Machine-learning estimates for known or invented materials (not calculations):

compound, symmetry, case, theory, remark, result
BiLiS2, P-3m1, "substitutional Br impurity at the S site, growth conditions giving the lowest defect formation energy", ML-r2SCAN with HSE06 band edges, further charges may be stable, defect formation energy at the valence band maximum (q = 0) 1.09 eV
BiInS3, Cmc2_1, -, ML-r2SCAN+rVV10, -, effective mass of electrons along the crystallographic c axis 0.60 mₑ
Be4RuSc7, Cm, -, ML-r2SCAN meta-GGA, -, estimated band-gap energy (incl. SOC) 0.00 eV
AlBrEu3S4, Pnma, T/K = 300, ML-r2SCAN+rVV10, -, 90% quantile of the κL-weighted phonon frequency distribution 100 cm^-1
RhAuBi3, P21/m, -, ML-r2SCAN meta-GGA, -, volume per atom 25.2 Å³ per atom
BiCl12SbTl4, P4/mmm, -, ML-r2SCAN+rVV10, -, valence-band hole effective mass within the ab plane 1.46 mₑ
ordered Sr0.5Ba0.5O, R-3m, -, ML-r2SCAN meta-GGA, -, θD (from mean phonon frequency) 361 K
HfSeO, P3m1, -, ML-r2SCAN+rVV10, -, E_CB2 − E_CB1 1.95 eV
AuCsK2O2, Pnnm, -, ML-r2SCAN meta-GGA, -, effective mass of electrons along the crystallographic c axis 1.57 mₑ
Ag8Pt9Si3Sr6, P-3m1, -, ML-r2SCAN meta-GGA, -, imaginary part of the dielectric constant due to interband transitions at 3 eV 8.7
BiO11OsSr2Y3, P1, -, ML-r2SCAN+U and HSE06, -, reflectivity below the band gap 0.136
GaMg2Nb3, Cmmm, -, ML-r2SCAN meta-GGA, -, volume per atom 18.3 Å³ per atom
MgMn4Rh5, P4/mmm, -, ML-r2SCAN meta-GGA, -, μ_0M_s 0.135 T
Sc4AgAl3, R-3m, -, ML-r2SCAN meta-GGA, -, imaginary part of the dielectric constant due to interband transitions at 1.5 eV 29.4
Ce4La2Pt, Amm2, -, ML-r2SCAN meta-GGA, -, elastic constant C13 24 GPa
MgAl4Cd3In4Te16, C2, -, ML-r2SCAN+rVV10, -, "estimated direct gap Eg,dir with spin-orbit coupling included 1.29 eV"
Cr3Pd8WY24, Cmc2_1, -, ML-r2SCAN+rVV10, -, resistivity × MFP along the best axis 31.9 ×10⁻¹⁶ Ω m²
AlAuCuInTe4, I-4, T/K = 300, ML-r2SCAN meta-GGA, -, heat-capacity-weighted anharmonic linewidth (% of frequency) 5.23
B4BiHf3Os, P3m1, -, ML-DFT (PBEsol), -, magnetization M 0.000 Bohr magnetons per atom
Ba2ZnGaF9, Pnma, -, ML-r2SCAN shifted to the HSE06 gap, -, "E_onset (direct absorption, α = 1/μm) 8.49 eV"
GeS4Tc, P2_1/c, -, ML-HSE06 hybrid DFT, -, estimated min. direct gap 1.80 eV
amorphous tantalum zinc oxide (Ta0.7Zn0.3O2.05), -, -, ML-r2SCAN+rVV10, a learned potential made the glass, bond length averaged over all bonds 1.970 Å
aluminum antimonide (AlSb), -, "Al-on-Sb antisite defect, growth conditions giving the lowest defect formation energy", ML-r2SCAN+rVV10 with HSE06 band edges, further charges may be stable, defect formation energy at the valence band maximum (q = +1) 2.23 eV
CuY5Zn4, P4/mmm, -, ML-r2SCAN meta-GGA, -, imaginary part of the dielectric constant due to interband transitions at 2 eV 15.2